{"formula": "Sr2SnGeP4", "sg": "I-4", "case": "N_Ge", "xc": "ML-HSE", "remark": "further charges may be stable", "E(+1/0) - E_VBM [eV]": 0.98}
{"formula": "ordered Ga0.25Al0.75As", "sg": "P-43m", "case": "Si_Ga", "xc": "ML-HSE", "remark": "further charges may be stable", "E(+1/0) - E_VBM [eV]": 1.91}